Approximate values: calculated results with some random noise added.

Entry for crystalline VWN₂/a-Al₂O₃, interfacial oxygen 7 nm⁻² (remark: a learned potential made the glass): approximate r2SCAN unrelaxed work of separation = 2.78 J/m².
Q: What is the approximate r2SCAN migration barrier (in all three dimensions) for interstitial S diffusion in strontium titanate (SrTiO₃) (I4/mcm, tetragonal, q = 0)? A: 0.8 eV.
Result for an Y–vacancy defect pair (Y_Ca–Vac_F) in fluorite calcium fluoride, approximate PBE0 level, transition level above valence band (+1/0): about 7.86 eV.
Density functional theory with approximate HSE06 puts the transition level below conduction band (+2/0) for a Cu–N defect pair (Cu_Zn–N_O) in wurtzite zinc oxide at about 1.7 eV.
Using approximate r2SCAN+rVV10 with HSE06 band edges, we find that the valence offset (film less substrate) for Pnma CaTiO3(100) on Fm-3m PbS(110) is -3.41 eV.
Approximate r2SCAN+rVV10 | I41/amd TiO2(112) on Pm-3m SrTiO3(100) | work of separation | 2.0 J/m²
For PtTe2 on WSSe (remark: this method failed a lab check: barrier for holes), the hole barrier from the lower sheet into the upper expected from approximate r2SCAN+rVV10 with HSE06 band edges is -1.34 eV.
The approximate HSE06 number for the binding energy (positive if they attract) (between neutral defects) of a Be–H defect pair (Be_Ga–Hᵢ) in cubic gallium antimonide is 1.41 eV.
The value we adopt for the approximate r2SCAN+rVV10 with HSE06 band edges conduction offset (film less substrate) of Cmcm Ta3N5(110) on Fd-3m CoAl2O4(111) is about -3.55 eV.
